Neural-network predictions for possibly hypothetical materials (not calculations).

According to ML-r²SCAN+rVV10, Sb(0001)/MgAl2O4(001) (remark: this method failed a lab check) has an effective work of adhesion min(W_sep, 2γ_metal) of 0.31 J/m^2.
According to ML-r²SCAN+U, Cs2NpF8 in I4/mmm has a volume of 22 Å^3/atom.
According to ML-DFT (r2SCAN), Ti3Tc3Co in Cmcm has a R at λ = 650 nm of 60 %.
At the ML-DFT (r2SCAN) level, the (10-10) MnBe2 surface in P63/mmc shows a direction-averaged surface stress (tensile positive) of 0.5 N/m.
According to ML-DFT (r2SCAN), Mn2CoGe in F-43m has a dip reflectivity R_dip of 46 %.
At the ML-DFT (r2SCAN) level, NbWIr6 in P-6m2 shows a plasmonic quality factor −ε1/ε2 at 633 nm of 0.0.
According to ML-DFT (r2SCAN), Zn2InNi2RhF16 in P21/c has an estimated volume deformation potential of the band gap aV of 0.4 eV.
At the ML-r²SCAN+rVV10 level, K4RbYZn2Cl12 in P21/m shows a spacing of the two lowest CBs of 0.1 eV.
According to ML-r²SCAN+U, Mo2CrSbO8 in Cmmm has a C11 of 502 GPa.
At the ML-DFT (r2SCAN) level, Sc5O4N in I4/m shows a (ρλ)_max (worst transport axis) of 12 ×10⁻¹⁶ Ω m².
At the ML-DFT (r2SCAN) level, CaMgSc2In2Ga2Cu2 in P-3m1 shows an ε1 at 633 nm of -1.
According to ML-DFT (r2SCAN), Ba5Co2In3 in Cmcm has an atomization energy per atom of 2.9 eV per atom.